Surrogate-model predictions

| Compound | Symmetry | Case | Theory | Remark | Result |
|---|---|---|---|---|---|
| wurtzite aluminium nitride | - | substitutional Mn on the Al site next to substitutional Ca on the Al site (Mn(Al)–Ca(Al)) | ML-HSE06 | - | pair binding energy (Ca(Al)′ + Mn(Al)• -> (Ca(Al)–Mn(Al))×, > 0 is attractive) 0.84 eV |
| periclase (magnesium monoxide) | - | interstitial Na atom next to substitutional Zn on the Mg site (Na(i)–Zn(Mg)) | ML-HSE06 | - | pair binding energy (Zn(Mg)× + Na(i)• -> (Zn(Mg)–Na(i))•, > 0 is attractive) 0.22 eV |
| diamond cubic elemental silicon | - | interstitial Fe atom next to an interstitial Cr atom (Fe(i)–Cr(i)) | ML-estimated HSE06 | - | pair binding energy (neutral defects, > 0 is attractive) 0.56 eV |
| cuprite red copper oxide | - | substitutional Y on the Cu site next to substitutional C on the O site (Y(Cu)–C(O)) | ML-HSE06 | shallow levels aren't counted | trap level E_t − E_v (+/0) 0.86 eV |
| alpha-Al2O3 | R-3c | Li on Al's site next to a vacancy of O | estimated HSE06 | shallow levels aren't counted | trap depth E_c − E_t (2+/+) 7.54 eV |
| 3C-gallium monophosphide | - | Ga vacancy next to substitutional Mg on the Ga site (V(Ga)–Mg(Ga)) | ML-estimated HSE06 | shallow levels aren't counted | trap level E_t − E_v (0/−) 0.76 eV |
| wurtzite gallium mononitride | - | interstitial N next to antisite N on the Ga sublattice (N(i)–N(Ga)) | ML-HSE06 | - | pair binding energy (N(Ga)• + N(i)• -> (N(Ga)–N(i))••, > 0 is attractive) 2.23 eV |
| tetragonal strontium titanium trioxide | - | substitutional Li on the Ti site next to substitutional Ga on the Sr site (Li(Ti)–Ga(Sr)) | ML-HSE06 | - | pair binding energy (neutral defects, > 0 is attractive) 3.32 eV |
| 2H-moly disulfide | No. 194 | substitutional Ta on the Mo site next to substitutional Sr on the Mo site (Ta(Mo)–Sr(Mo)) | ML-predicted HSE06 | - | pair binding energy (Sr(Mo)′′ + Ta(Mo)′ -> (Sr(Mo)–Ta(Mo))′′′, > 0 is attractive) -0.9 eV |
| cubic yttrium sesquioxide | No. 206 | interstitial Be atom next to substitutional I on the O site (Be(i)–I(O)) | ML-estimated HSE06 | - | pair binding energy (I(O)••• + Be(i)•• -> (I(O)–Be(i))•••••, > 0 is attractive) -1.26 eV |
| zinc-blende boron monoarsenide | - | diffusion of interstitial Mn, neutral charge state | ML-predicted r2SCAN | - | migration barrier 1.22 eV |
| 4H-carborundum | No. 186 | interstitial Cl atom next to substitutional Sc on the Si site (Cl(i)–Sc(Si)) | ML-estimated HSE06 | - | pair binding energy (Sc(Si)′ + Cl(i)• -> (Sc(Si)–Cl(i))×, > 0 is attractive) 1.11 eV |
| zircon-type ZrSiO4 | - | interstitial H atom next to substitutional Ta on the Si site (H(i)–Ta(Si)) | ML-predicted HSE06 | - | pair binding energy (Ta(Si)× + H(i)′ -> (Ta(Si)–H(i))′, > 0 is attractive) 1.17 eV |
| beta-gallium sesquioxide | - | interstitial vanadium atom next to an interstitial Cr atom | ML-estimated HSE06 | shallow levels aren't counted | trap level E_t − E_v (3+/2+) 2.67 eV |
| monoclinic ZrO2 | P21/c | C on O's site next to interstitial Fe | estimated HSE06 | - | pair binding energy (C(O)•••• + Fe(i)•• -> (C(O)–Fe(i))••••••, > 0 is attractive) -0.1 eV |
| HfZrO4 | Pc | Cu on Hf's site next to Mn on Hf's site, an ordered alloy | ML-HSE06 | - | pair binding energy (Cu(Hf)• + Mn(Hf)• -> (Cu(Hf)–Mn(Hf))••, > 0 is attractive) 0.51 eV |